Formula  Symmetry  System  Method  Remark  Result
orthorhombic YBO2Se  #36  substitutional Zr impurity at the Y site  ML-HSE  further charges may be stable  transition level ε(0/-) measured from the VBM 3.04 eV
interface between Re (0001) and Sr2TiO4 (001)  -  -  ML-r2SCAN+rVV10  this method failed a lab check  work of interfacial separation per unit area 1.11 J m⁻²